Machine-learning estimates, not calculations

Within surrogate HSE06, Re_Mg bound to a nearest-neighbour Mg vacancy with charge -2 in rock-salt MgO is found to have a long-range migration barrier of 2.61 eV.
Within ML-HSE06, the Li_Ga substitutional defect directly beside a vacant In site in CuAu-I ordered InGaAs2 [P-4m2] (an ordered alloy) is found to have a binding energy of the +1 complex of 1.12 eV.
Within ML-predicted HSE06, the Al_B-O_N pair in BN [F-43m] (remark: shallow levels aren't counted) is found to have a ε(+1/-1) referenced to the valence band edge of 4.87 eV.
Within estimated HSE06, a Fe atom at an interstitial site beside Ti in place of one Y atom in bixbyite Y2O3 (remark: shallow levels aren't counted) is found to have a ε(+4/+3) referenced to the valence band edge of 0.94 eV.
Within ML-estimated HSE06, the first-neighbour pair formed by Zn at a site normally held by Al and As substituting for O in α-Al2O3 [R-3c] (remark: shallow levels aren't counted) is found to have a +1/0 level, VBM-referenced of 2.36 eV.
Migration of interstitial hafnium in YF3 [Pnma] (orthorhombic, charge +2) was studied in surrogate r2SCAN, where its rate-limiting migration barrier equals 1.72 eV.
Within ML-estimated HSE06, the H_i defect in the first coordination shell of the Sn-on-Ga substitution in zinc-blende GaSb [F-43m] is found to have a binding energy (positive if they attract) (Sn_Ga(+1) + H_i(+1) → Sn_Ga–H_i(+2)) of -0.23 eV.
Substitutional Y on the Si site next to one Cr atom in an interstitial position in beta-Si3N4 [P63/m] was studied in estimated HSE06 (remark: shallow levels aren't counted), where its thermodynamic +2/+1 level above the valence band equals 0.74 eV.
Within ML-predicted HSE06, F in place of one O atom next to a Si_Sn substitution in rutile SnO2 is found to have a binding energy (positive if they attract) (between neutral defects) of 0.43 eV.
A gallium atom occupying a scandium site next to a Mg_Sc substitution in cubic Sc2O3 [Ia-3] was studied in ML-estimated HSE06 (remark: shallow levels aren't counted), where its location of ε(+1/0) above the valence band edge equals 0.71 eV.
The Re_Sn-Cu_i complex in alpha-SnO [P4/nmm] was studied in ML-HSE06, where its binding energy at E_F = the valence band's top equals -0.53 eV.
Within surrogate r2SCAN, vacancy-mediated Ru_C (V_C partner) with charge 0 in C [Fd-3m] (diamond-cubic) is found to have a migration barrier of 8.72 eV.
A single Mg atom replacing Ca and a single Ga atom replacing Ca side by side in α-CaF2 was studied in ML-estimated HSE06 (remark: shallow levels aren't counted), where its (-2/-3) level measured from the valence band maximum equals 9.27 eV.
The first-neighbour pair formed by the Zn_Si substitutional defect and a single Sb atom replacing Si in diamond cubic Si [Fd-3m] was studied in surrogate HSE06, where its neutral-state association energy equals 1.69 eV.
Within estimated HSE06, the 1NN complex of W on the La sublattice with substitutional Br on the O site in hexagonal La2O3 is found to have a binding energy, neutral complex from neutral partners of 1.43 eV.
B on Hf's site next to Ba on Zr's site in HfZrO4 [Pc] (an ordered alloy) was studied in estimated HSE06 (remark: shallow levels aren't counted), where its transition level below conduction band (-1/-3) equals 3.44 eV.